CuPd(110) on MgF2(110) (rutile structure) was studied in ML-r2SCAN+rVV10 with HSE06 band edges, where its electron barrier equals 3.24 eV.

Within ML-r²SCAN, Nb₃V on top of a-Al₂O₃, with 2 O/nm² at the interface (remark: a learned potential made the glass) is found to have a unrelaxed work of separation of 2.62 J/m².

SiO₂-K₂O-Li₂O glass (molar ratio 75.8:21.1:3.1) was studied in ML-r2SCAN+rVV10 (remark: a learned potential made the glass), where its Young's modulus equals 38.9 GPa.

Within ML-HSE06 + SOC, the junction between HgₓCd₁₋ₓTe (x = 0.5) and HgₓMg₁₋ₓTe (x = 0.5625) on a (001) AlAs substrate (remark: this method failed a lab check) is found to have a hole barrier from the first layer into the second of 0.27 eV.

Within ML-r2SCAN+rVV10, amorphous Ta91Ba9 oxide (remark: a learned potential made the glass) is found to have a Young's modulus of 85 GPa.

Within ML-r²SCAN, neutral V_O in SnMnSi₂O₆ (C2/c, No. 15) (oxygen chemical potential at its upper limit) is found to have a formation energy of 5.22 eV.

Within ML-r²SCAN, a (001)-oriented surface of TiBa₂GeO₆ (P4/mmm, No. 123) is found to have a surface energy of 0.93 J/m2.

Within ML-r2SCAN with HSE06 band edges, interstitial Co in CoF3 (R-3c) (remark: further charges may be stable) is found to have a transition level above valence band (+1/0) of 3.88 eV.